Machine-learning estimates, not calculations

| Crystal | Functional | Remark | Work per unit area to separate the interface into two free surfaces [J/m^2] |
|---|---|---|---|
| Fm-3m Co2FeAl(111) on P-3m1 Ag2F(01-11) | ML-estimated r2SCAN+rVV10 | - | 2.29 |
| tetragonal Ti5Te4(110)/CrB-type TaB(001) junction | ML-estimated r2SCAN+rVV10 | - | 1.88 |
| cubic ScSe(100)/orthorhombic SrRuO3(010) junction | ML-estimated r2SCAN+rVV10 | - | 4.35 |
| monoclinic Nb6C5(11-1)/tetragonal V5Si3(101) junction | ML-estimated r2SCAN+rVV10 | - | 4.66 |
| cubic TiC(100)/wurtzite CuI(10-10) junction | ML-estimated r2SCAN+rVV10 | this method failed a lab check: work of separation | 0.71 |
| spinel ZnRh2O4(100)/orthorhombic SrHfO3(010) junction | ML-estimated r2SCAN+rVV10 | - | 2.31 |
| hexagonal TiB2(10-11)/orthorhombic NiSi(111) junction | ML-estimated r2SCAN+rVV10 | - | 3.71 |
| cubic MgAg(111)/L21 Co2FeAl(110) junction | ML-estimated r2SCAN+rVV10 | - | 2.58 |
| cubic TiRu(110)/cubic C(111) junction | ML-estimated r2SCAN+rVV10 | this method failed a lab check: work of separation | 6.01 |
| tetragonal TaTe4(110)/tetragonal Sr4P2O(001) junction | ML-estimated r2SCAN+rVV10 | this method failed a lab check: work of separation | 0.81 |
| cubic YSe(100)/hexagonal NbAu2(10-11) junction | ML-estimated r2SCAN+rVV10 | - | 2 |
| tetragonal HfH2(112)/rutile IrO2(110) junction | ML-estimated r2SCAN+rVV10 | - | 4.11 |
| cubic Ir(111)/orthorhombic RuB2(100) junction | ML-estimated r2SCAN+rVV10 | - | 4.71 |
| rhombohedral Ni3C(10-14)/bcc W(100) junction | ML-estimated r2SCAN+rVV10 | - | 5.65 |
| tetragonal Ba2Nb5O9(001)/pyrite-type PdSb2(100) junction | ML-estimated r2SCAN+rVV10 | - | 1.13 |
| cubic YB12(100)/scheelite CaWO4(001) junction | ML-estimated r2SCAN+rVV10 | this method failed a lab check: work of separation | 1.45 |
| pyrite-type PdAs2(111)/cubic Fe(111) junction | ML-estimated r2SCAN+rVV10 | - | 3.92 |
| rhombohedral PtTe(0001)/cubic BAs(111)B junction | ML-estimated r2SCAN+rVV10 | this method failed a lab check: work of separation | 0.96 |
| rhombohedral RbLuS2(10-14)/rhombohedral RbLaO2(10-14) junction | ML-estimated r2SCAN+rVV10 | - | 0.65 |
| cubic Co2MnGa(110)/perovskite GdScO3(100) junction | ML-estimated r2SCAN+rVV10 | this method failed a lab check: work of separation | 1.95 |
| tetragonal CoPt(001)/trigonal TiSe2(0001) junction | ML-estimated r2SCAN+rVV10 | - | 1.67 |
| Fd-3m La2Zr2O7(110) on R-3m B6As(10-11) | ML-estimated r2SCAN+rVV10 | - | 0.97 |
| bcc Na(110)/anti-bixbyite Mg3P2(110) junction | ML-estimated r2SCAN+rVV10 | this method failed a lab check: work of separation | 0.66 |
| hexagonal TaB2(10-12)/CsCl-type YbIn(111) junction | ML-estimated r2SCAN+rVV10 | - | 2.78 |